formula & symmetry & functional & FM stabilisation energy against the most favourable competing order [meV per magnetic atom] \\
\hline
strontium neptunium plutonium oxide Sr$_{2}$NpPuO$_{6}$ & P2$_{1}$/c, no. 14 & ML-r²SCAN+U & 1 \\
Mn3Sc2O6 & C2/m & ML-HSE06 hybrid DFT & -32 \\
Sr4NiO5 & I-4 & ML-r²SCAN+U & -1 \\
Fe2Ba & Pbcn & ML-r2SCAN meta-GGA & -10 \\